Surrogate-model predictions

{"formula": "α-Al2O3", "sg": "R-3c", "case": "S on O's site next to interstitial Mn", "xc": "ML-predicted HSE", "remark": "shallow levels aren't counted", "(+/0) charge transition level above the VBM [eV]": 5.49}
{"formula": "HfO2", "sg": "Pca21", "case": "Sc on Hf's site next to W on Hf's site", "xc": "ML-predicted HSE", "remark": "shallow levels aren't counted", "(+/0) charge transition level above the VBM [eV]": 3.18}
{"formula": "monoclinic ZrO2", "sg": "P21/c", "case": "In on Zr's site next to Ta on Zr's site", "xc": "ML-estimated HSE", "remark": "shallow levels aren't counted", "(2+/+) charge transition level above the VBM [eV]": 0.28}
{"formula": "zinc-blende gallium phosphide", "sg": "F-43m, No. 216", "case": "Mg_Ga–F_i complex", "xc": "ML-HSE", "remark": "shallow levels aren't counted", "(0/2-) charge transition level above the VBM [eV]": 0.86}